Properties predicted by machine learning for materials that may not exist

With ML-HSE06 on a learned potential's paths, we obtain for Se vacancy migration in antimony selenide (Sb2Se3) (Pnma) (ion charge: -2, path: the easiest) a migration energy of 0.6 eV.